At the ML-r2SCAN+rVV10 level, Ge3Te2S in Pnma (at 300 K) shows a tunnelling percent of conductivity of 10.8.
According to ML-r2SCAN meta-GGA, the (100) surface plane of GaInCdTe$_4$ in I$\bar{4}$ has a tensile surface stress averaged over directions of 0.20 N/m.